# Machine-learning estimates for real and hypothetical materials (not simulated directly)

| Formula | Space group | System | Theory | Lattice thermal conductivity [W/(m·K)] |
|---|---|---|---|---|
| Li2In2TeS3 | C2 | at 300 K | ML-r2SCAN+rVV10 | 5.1 |
| Na₁₆Mn₇H₄₀Pt | P-1, No. 2 | at 300 K | ML-r²SCAN | 1.33 |
| Rb₂CoH₅ | P4/mmm, No. 123 | at 300 K | ML-r²SCAN | 3.43 |
| ZnInSbF₆ | P3, No. 143 | at 300 K | ML-r²SCAN | 0.72 |
| Rb₂ThF₆ | Immm, No. 71 | at 300 K | ML-r²SCAN | 1.92 |
| Sr₅Ca₄P₈H₁₆Ru₅ | R3m, No. 160 | at 300 K | ML-r²SCAN | 2.37 |
| Li5NCl2 | Immm | at 300 K | ML-r²SCAN | 2.60 |
| RbAlP4O12 | C2/m | at 300 K | ML-r²SCAN | 1.61 |
| lanthanum(III) phosphate | I4₁/a, No. 88 | at 300 K | ML-r²SCAN | 5.5 |
| Sr2ZnAs2 | Cmc21 | at 300 K | ML-r2SCAN+rVV10 | 1.55 |
| C13H21NO4S | C2 | at 300 K | ML-r²SCAN | 1.39 |
| SrAs | Pbca, No. 61 | at 300 K | ML-r2SCAN+rVV10 | 2.58 |
| Rb2Ti(ClO3)6 | R-3 | at 300 K | ML-r²SCAN | 0.87 |
| MnH4 | I41/a | at 300 K | ML-r2SCAN+U | 8.2 |
| AgBiAl₂S₄ | C2/c, No. 15 | at 300 K | ML-r²SCAN | 1.23 |
| BaLa₂ZnSe₅ | I4/mcm, No. 140 | at 300 K | ML-r²SCAN | 1.01 |
| SmSi₃N₅ | Pnna, No. 52 | at 300 K | ML-r²SCAN | 6.9 |
| Na₂Cd₃V₂O₈(OH)₂ | Pm, No. 6 | at 300 K | ML-r2SCAN+U | 1.61 |
| La7AlO12 | I212121 | at 300 K | ML-r²SCAN | 2.83 |
| Rb2Na3CuAs2 | P63/mmc | at 300 K | ML-r2SCAN+rVV10 | 1.08 |
| Li2GeBeS4 | Pmn21 | at 300 K | ML-r2SCAN+rVV10 | 12.0 |
| Ba2Zn2SbPS | Cm | at 300 K | ML-r²SCAN | 1.87 |
| Ti₂O₃F₂ | Iba2, No. 45 | at 300 K | ML-r²SCAN | 5.6 |
| Fe₂CoPd₃F₁₈ | P3, No. 143 | at 300 K | ML-r²SCAN | 3.60 |